Surrogate-model predictions

surrogate r²SCAN+rVV10 run on I4/mmm TaNi2(001) on P-6m2 LiPd(0001) finished: work of separation (WoS) = 3.42 J/m²
surrogate r²SCAN+rVV10 run on trigonal Ho2O2Se(0001) grown on orthorhombic InVO4(010) finished: work of separation (WoS) = 1.01 J/m²
surrogate r²SCAN+rVV10 run on tetragonal CuAl2(211) grown on CsCl-type TlCl(100) (remark: this method failed a lab check: work of separation) finished: work of separation (WoS) = 0.49 J/m²
surrogate r²SCAN+rVV10 run on orthorhombic Mo2C(010) grown on tetragonal TiH2(101) finished: work of separation (WoS) = 3.39 J/m²
surrogate r²SCAN+rVV10 run on I-4 Zr3Te(100) on I-4 ZnGa2Se4(100) (remark: this method failed a lab check: work of separation) finished: work of separation (WoS) = 2.25 J/m²
surrogate r²SCAN+rVV10 run on Pm-3n Nb3Au(110) on Pm-3n W(100) finished: work of separation (WoS) = 5.58 J/m²
surrogate r²SCAN+rVV10 run on half-Heusler YNiSb(110) grown on trigonal SnS2(0001) finished: work of separation (WoS) = 1.34 J/m²
surrogate r²SCAN+rVV10 run on hexagonal NiAs(10-11) grown on cubic NiAl(111) finished: work of separation (WoS) = 3.1 J/m²
surrogate r²SCAN+rVV10 run on Fm-3m NaBr(100) on F-43m CdSe(100) finished: work of separation (WoS) = 0.45 J/m²
surrogate r²SCAN+rVV10 run on R-3m AgScO2(01-12) on P-4m2 HgCdTe2(001) [zincblende (100)] finished: work of separation (WoS) = 0.47 J/m²
surrogate r²SCAN+rVV10 run on cubic Ir(111) grown on PbFCl-type CaHBr(001) (remark: this method failed a lab check: work of separation) finished: work of separation (WoS) = 0.36 J/m²
surrogate r²SCAN+rVV10 run on K(110) on HfSiO4(100) (zircon type) (remark: this method failed a lab check: a work of adhesion's change between two substrates) finished: interfacial cleavage energy = 0.69 J/m²
surrogate r²SCAN+rVV10 run on L21 Co2FeGa(100) grown on rhombohedral RbSmSe2(10-14) (remark: this method failed a lab check: work of separation) finished: work of separation (WoS) = 1.37 J/m²
surrogate r²SCAN+rVV10 run on α-W(110) grown on orthorhombic KCuO2(110) (remark: this method failed a lab check: work of separation) finished: work of separation (WoS) = 0.44 J/m²
surrogate r²SCAN+rVV10 run on cubic TaC(100) grown on monoclinic Sr2Ru3O10(10-1) finished: work of separation (WoS) = 2.79 J/m²
surrogate r²SCAN+rVV10 run on W(110) on MgTiO3(10−14) (ilmenite structure) (remark: this method failed a lab check: a work of adhesion's change between two substrates) finished: interfacial cleavage energy = 1.56 J/m²
surrogate r²SCAN+rVV10 run on cubic V3Sb(100) grown on cubic LaCd(100) finished: work of separation (WoS) = 2.51 J/m²
surrogate r²SCAN+rVV10 run on β-MoTe2(001) grown on cubic Mg2Sn(111) (remark: this method failed a lab check: work of separation) finished: work of separation (WoS) = 0.59 J/m²
surrogate r²SCAN+rVV10 run on P3121 GeO2(10-10) on Cmc21 Ge2ON2(110) finished: work of separation (WoS) = 3.3 J/m²
surrogate r²SCAN+rVV10 run on monoclinic Nb2Se(100) grown on hexagonal Nb2AlC(10-10) finished: work of separation (WoS) = 1.85 J/m²
surrogate r²SCAN+rVV10 run on TiAl(101) on K-terminated KMgF3(001) (cubic perovskite type) (remark: this method failed a lab check: a work of adhesion's change between two substrates) finished: interfacial cleavage energy = 0.36 J/m²
surrogate r²SCAN+rVV10 run on α-Ti2Se(010) grown on trigonal CaMg2N2(0001) (remark: this method failed a lab check: work of separation) finished: work of separation (WoS) = 1.79 J/m²
surrogate r²SCAN+rVV10 run on α-W(110) grown on SnSe(111) (Cmcm) (remark: this method failed a lab check: work of separation) finished: work of separation (WoS) = 2.83 J/m²
surrogate r²SCAN+rVV10 run on La(001) on CaF2(111) (fluorite type) (remark: this method failed a lab check: a work of adhesion's change between two substrates) finished: interfacial cleavage energy = 0.52 J/m²
surrogate r²SCAN+rVV10 run on hexagonal WC(10-11) grown on fcc Cu(110) finished: work of separation (WoS) = 3.42 J/m²
surrogate r²SCAN+rVV10 run on trigonal Ta2C(0001) grown on B1 NaI(100) (remark: this method failed a lab check: work of separation) finished: work of separation (WoS) = 0.57 J/m²
surrogate r²SCAN+rVV10 run on Fm-3m Ir(100) on Pm-3m ErMg(111) finished: work of separation (WoS) = 4.69 J/m²
surrogate r²SCAN+rVV10 run on hexagonal Hf2S(0001) grown on tetragonal MnIr(112) finished: work of separation (WoS) = 4.34 J/m²
surrogate r²SCAN+rVV10 run on cubic TiN(100) grown on orthorhombic Cu2GeTe3(010) finished: work of separation (WoS) = 0.7 J/m²
surrogate r²SCAN+rVV10 run on cubic Ar(100) grown on tetragonal Sr4As2O(001) finished: work of separation (WoS) = 0.11 J/m²
surrogate r²SCAN+rVV10 run on monoclinic TiO(201) grown on tetragonal Ti4O5(101) finished: work of separation (WoS) = 2.54 J/m²
surrogate r²SCAN+rVV10 run on TiSi2(021) (Cmcm) grown on orthorhombic HfTe5(010) finished: work of separation (WoS) = 0.6 J/m²